At the ML-r²SCAN with HSE06 band edges level, the sodium interstitial (Naᵢ) in Li₂TaNbO₆ (space group R3, No. 146) (in the growth that favours it most) (remark: further charges may be stable) shows a formation energy ΔEf with the Fermi level at the center of the bandgap of 0.38 eV.

At the ML-r²SCAN with HSE06 band edges level, substitutional copper on the strontium site (Cu_Sr) in strontium gallate (space group P2₁/c, No. 14) (in the growth that favours it most) (remark: further charges may be stable) shows a formation energy ΔEf with the Fermi level at the center of the bandgap of 1.59 eV.

At the ML-r²SCAN with HSE06 band edges level, substitutional zirconium on the scandium site (Zr_Sc) in scandium niobate (space group Pnc2, No. 30) (in the growth that favours it most) (remark: further charges may be stable) shows a formation energy ΔEf with the Fermi level at the center of the bandgap of -1.36 eV.

According to ML-r²SCAN with HSE06 band edges, a platinum monovacancy (V_Pt) in platinum(II) sulfide (space group P4₂/m, No. 84) (in the growth that favours it most) (remark: further charges may be stable) has a formation energy ΔEf with the Fermi level at the center of the bandgap of 1.58 eV.

At the ML-r²SCAN with HSE06 band edges level, the oxygen self-interstitial (Oᵢ) in LaSmSiO₅ (space group P2₁/c, No. 14) (in the growth that favours it most) (remark: further charges may be stable) shows a formation energy ΔEf with the Fermi level at the center of the bandgap of 1.25 eV.

According to ML-r²SCAN with HSE06 band edges, substitutional lithium on the silicon site (Li_Si) in barium hexafluorosilicate (space group R3̄m, No. 166) (in the growth that favours it most) (remark: further charges may be stable) has a formation energy ΔEf with the Fermi level at the center of the bandgap of -0.37 eV.

At the ML-r²SCAN with HSE06 band edges level, a phosphorus monovacancy (V_P) in SrMg₂PF₃ (space group P321, No. 150) (in the growth that favours it most) (remark: further charges may be stable) shows a formation energy ΔEf with the Fermi level at the center of the bandgap of 1.16 eV.

At the ML-r²SCAN+rVV10 with HSE06 band edges level, substitutional magnesium on the selenium site (Mg_Se) in Ag₂GaAlSe₄ (space group I4̄, No. 82) (in the growth that favours it most) (remark: further charges may be stable) shows a formation energy ΔEf with the Fermi level at the center of the bandgap of 3.06 eV.

At the ML-r²SCAN+rVV10 with HSE06 band edges level, Sm on Al's site in InAlSb2 (space group P-4m2) (in the growth that favours it most) (remark: further charges may be stable) shows a formation energy ΔEf with the Fermi level at the center of the bandgap of 2.03 eV.

According to ML-r²SCAN with HSE06 band edges, a potassium monovacancy (V_K) in tripotassium hydrogen diselenate (space group C2/c, No. 15) (in the growth that favours it most) (remark: further charges may be stable) has a formation energy ΔEf with the Fermi level at the center of the bandgap of 0.45 eV.

At the ML-r²SCAN with HSE06 band edges level, the hydrogen interstitial (Hᵢ) in lutetium orthovanadate (space group I4₁/a, No. 88) (in the growth that favours it most) (remark: further charges may be stable) shows a formation energy ΔEf with the Fermi level at the center of the bandgap of 0.37 eV.

At the ML-r²SCAN with HSE06 band edges level, substitutional nitrogen on the oxygen site (N_O) in Sr₂YSbO₆ (space group P2₁/c, No. 14) (in the growth that favours it most) (remark: further charges may be stable) shows a formation energy ΔEf with the Fermi level at the center of the bandgap of 2.75 eV.

According to ML-r²SCAN with HSE06 band edges, the fluorine self-interstitial (Fᵢ) in MgIrF₆ (space group P312, No. 149) (in the growth that favours it most) (remark: further charges may be stable) has a formation energy ΔEf with the Fermi level at the center of the bandgap of 2.07 eV.

According to ML-r²SCAN+rVV10 with HSE06 band edges, the selenium self-interstitial (Seᵢ) in Zn₄Te₃Se (space group R3m, No. 160) (in the growth that favours it most) (remark: further charges may be stable) has a formation energy ΔEf with the Fermi level at the center of the bandgap of 2.15 eV.

At the ML-r²SCAN+rVV10 with HSE06 band edges level, substitutional iodine on the sulfur site (I_S) in ZnBe₂Se₂S (space group Imm2, No. 44) (in the growth that favours it most) (remark: further charges may be stable) shows a formation energy ΔEf with the Fermi level at the center of the bandgap of 1.55 eV.

At the ML-r²SCAN with HSE06 band edges level, P on Se's site in Tl2Se3 (space group P61) (in the growth that favours it most) (remark: further charges may be stable) shows a formation energy ΔEf with the Fermi level at the center of the bandgap of 0.91 eV.

According to ML-r²SCAN with HSE06 band edges, Ni on Se's site in TlBiP2Se6 (space group P21) (in the growth that favours it most) (remark: further charges may be stable) has a formation energy ΔEf with the Fermi level at the center of the bandgap of 1.64 eV.

At the ML-r²SCAN with HSE06 band edges level, substitutional oxygen on the nitrogen site (O_N) in Ca₃Ga₂N₄ (space group C2/c, No. 15) (in the growth that favours it most) (remark: further charges may be stable) shows a formation energy ΔEf with the Fermi level at the center of the bandgap of 1.26 eV.

At the ML model of the study of a defect (r²SCAN, against HSE06's band edges) level, the silicon interstitial (Siᵢ) in Cd₅ZnO₆ (space group C2/m, No. 12) (remark: further charges may be stable) shows a defect formation energy (DFE) with EF at the center of the band gap, under defect-favoring growth conditions of -1.38 eV.

According to ML-r²SCAN+rVV10 with HSE06 band edges, a tantalum monovacancy (V_Ta) in Rb₂AgTaS₄ (space group Fddd, No. 70) (in the growth that favours it most) (remark: further charges may be stable) has a formation energy ΔEf with the Fermi level at the center of the bandgap of 2.03 eV.

At the ML model of the study of a defect (r²SCAN, against HSE06's band edges, with one trapped carrier's self-interaction removed) level, the hydrogen interstitial (Hᵢ) in Sc₆WO₁₂ (space group R3̄, No. 148) (remark: further charges may be stable) shows a defect formation energy (DFE) with EF at the center of the band gap, under defect-favoring growth conditions of 0.33 eV.

At the ML-r²SCAN with HSE06 band edges level, substitutional hafnium on the tin site (Hf_Sn) in CoFe₃In₃SnO₁₂ (space group P6₃mc, No. 186) (in the growth that favours it most) (remark: further charges may be stable) shows a formation energy ΔEf with the Fermi level at the center of the bandgap of 0.07 eV.

At the ML-r²SCAN+rVV10 with HSE06 band edges level, the sulfur self-interstitial (Sᵢ) in RbCoZrS₃ (space group P2₁/m, No. 11) (in the growth that favours it most) (remark: further charges may be stable) shows a formation energy ΔEf with the Fermi level at the center of the bandgap of 1.25 eV.

According to ML-r²SCAN with HSE06 band edges, the oxygen self-interstitial (Oᵢ) in Al₄TiO₈ (space group C2/m, No. 12) (in the growth that favours it most) (remark: further charges may be stable) has a formation energy ΔEf with the Fermi level at the center of the bandgap of 3.12 eV.